# Learned estimates of DFT results for possibly hypothetical materials

compound	symmetry	theory	ε$_2$ at 0.5 eV excluding the intraband (Drude) term
W$_2$GeC	P6$_3$/mmc	ML-r2SCAN	57
Li$_4$PuSnBRh	P-31m	ML-r2SCAN	36.3
Y3Au3Bi4	R3m	ML-r2SCAN	20.2
tetragonal GaAgCaSi2	I-4m2, no. 119	ML-r2SCAN	24.2